Compound; Space group; Functional; ε2^inter(1 eV)
Pd4Ga; Fmmm; ML-r2SCAN; 35.3
Gd3Ni6Ga2; Im-3m; ML-r2SCAN; 39.4
tetragonal SrIn2GaSb; I4mm; ML-r2SCAN; 21.8
LaPdPtGa2; P-6m2; ML-r2SCAN; 38.4
Ca2Zn7BiPd16; Pm-3m; ML-r2SCAN; 36.7
triclinic Ca4Ta8Ag3Pt3Au2; P1; ML-r2SCAN; 34.7
tetragonal Hf4Zn5Sn15IrRh3; P-4m2; ML-r2SCAN; 37.8
ScAl3Ag2; Fm-3m; ML-r2SCAN; 32.3